Estimated by a model fitted to DFT

At the ML-predicted HSE06 hybrid DFT level, Be substituting for In next to B substituting for In (Be_{In}–B_{In}) in cubic In2O3 shows an E_bind (B_{In}^{0} + Be_{In}^{+1} ⇌ (B_{In}-Be_{In})^{+1}, positive = bound) of 0.66 eV. At the ML-HSE06 hybrid DFT level, Zn substituting for Mo next to O substituting for S (Zn_{Mo}–O_{S}) in molybdenite (MoS2) in P6_3/mmc shows an E_bind (EF at the CBM, positive = bound) of 0.24 eV. At the ML-predicted HSE06 hybrid DFT level, In substituting for Zr next to F substituting for O (In_{Zr}–F_{O}) in monoclinic O2Zr shows an E_bind (neutral pair from neutral constituents, positive = bound) of 4.96 eV. According to surrogate HSE06 hybrid DFT, Zr substituting for Ga next to Al substituting for Ga (Zr_{Ga}–Al_{Ga}) in zinc blende AsGa in F-43m has an E_bind (neutral pair from neutral constituents, positive = bound) of -0.01 eV. At the ML-HSE06 hybrid DFT level, interstitial Li next to an O antisite on the Hf site (Li_{i}–O_{Hf}) in polar orthorhombic HfO2 in Pca2_1 shows an E_bind (O_{Hf}^{-2} + Li_{i}^{+1} ⇌ (O_{Hf}-Li_{i})^{-1}, positive = bound) of 1.66 eV. At the surrogate HSE06 hybrid DFT level, N substituting for As next to Cl substituting for As (N_{As}–Cl_{As}) in B3 AlAs shows an E_bind (neutral pair from neutral constituents, positive = bound) of 0.44 eV. At the estimated HSE06 hybrid DFT level, Ti on W's site next to interstitial Ni in 2H-WSe2 in P63/mmc shows an E_bind (Ti_{W}^{-1} + Ni_{i}^{+1} ⇌ (Ti_{W}-Ni_{i})^{0}, positive = bound) of 0.79 eV. According to ML-HSE06 hybrid DFT, Zr substituting for In next to F substituting for P (Zr_{In}–F_{P}) in zinc blende InP has an E_bind (EF at midgap, positive = bound) of -0.09 eV. According to ML-predicted HSE06 hybrid DFT, an O interstitial next to Y substituting for Si (O_{i}–Y_{Si}) in α-quartz O2Si has an E_bind (Y_{Si}^{-1} + O_{i}^{0} ⇌ (Y_{Si}-O_{i})^{-1}, positive = bound) of 0.86 eV. According to ML-HSE06 hybrid DFT, interstitial Li next to W substituting for Sc (Li_{i}–W_{Sc}) in cubic O3Sc2 has an E_bind (W_{Sc}^{-2} + Li_{i}^{+1} ⇌ (W_{Sc}-Li_{i})^{-1}, positive = bound) of 1.17 eV. At the ML-predicted HSE06 hybrid DFT level, a substitutional H atom next to a substitutional Be atom (H_{C}–Be_{C}) in diamond (C) shows an E_bind (Be_{C}^{-1} + H_{C}^{-1} ⇌ (Be_{C}-H_{C})^{-2}, positive = bound) of 1.31 eV. According to ML-predicted HSE06 hybrid DFT, K on B's site next to Si on N's site in BN in F-43m has an E_bind (K_{B}^{+2} + Si_{N}^{+2} ⇌ (K_{B}-Si_{N})^{+4}, positive = bound) of 5.17 eV.